crystal, symmetry, case, functional, remark, result
Fm-3m AgBr(111) on F-43m BeTe(110), -, -, ML-r2SCAN+rVV10 with HSE06 band edges, -, band offset VBM(AgBr) − VBM(BeTe) -1.00 eV
intermetallic La4Ga3Sn, "Pmm2, No. 25", -, ML-r2SCAN, -, bulk modulus B 54 GPa
Pd5B2 on Ga2AsP(001), -, -, ML-r2SCAN, -, areal energy density of the interface 0.60 J/m2
Ba3Cl8F4(11-21) surface, "P6222, No. 180", -, ML-r2SCAN+rVV10, -, surface formation energy 0.31 J/m2
PbO(100) (Pbcm) on SiC(110) (F-43m), -, -, ML-r2SCAN+rVV10, this method failed a lab check, work of interfacial separation 0.57 J/m2
Ba3Fe3O8, P-1, "neutral Ba vacancy, Ba-rich", ML-r2SCAN+U, -, formation energy E_f 7.77 eV
mercury gallium selenide HgGa2Se4, "I-4, No. 82", "(110) slab, from the bulk band edges", ML-HSE06, -, E_vac − E_VBM 6.61 eV
MnC4N6, Pnnm, -, ML-r2SCAN and HSE06, -, high-frequency dielectric constant ε∞ 2.65
junction between Al0.8125In0.1875As and InP0.1875As0.8125 grown on In0.0625Al0.9375As(001), -, -, ML-HSE06+SOC, this method failed a lab check, band offset VBM(In0.1875Al0.8125As) − VBM(InAs0.8125P0.1875) -0.61 eV
barium lanthanum titanium nitride BaLa2TiN4, "Cmcm, No. 63", -, ML-r2SCAN, -, shear modulus μ 43.0 GPa
Rb4Al6Ga4Ag6Te15O5, "P-1, No. 2", -, ML-HSE06, -, predicted energy band gap 1.94 eV
La3Mg2Sb3O14, R-3m, -, ML-r2SCAN, -, hole mass 2.63 m_0
Mg(0001) on fluorite-structured ThO2(110), -, -, ML-r2SCAN+rVV10 with HSE06 band edges, -, Schottky barrier height for electrons 2.02 eV
HfBi2CO2(0001) surface, "R3m, No. 160", -, ML-r2SCAN, -, E_vac − EF 3.72 eV
Si8O13, R-3, (11-23) surface, ML-r2SCAN+rVV10, -, surface formation energy 1.28 J/m2
Li4Y3Ge3O12Cl, "P-43n, No. 218", -, ML-HSE06, -, high-frequency dielectric constant ε∞ 2.97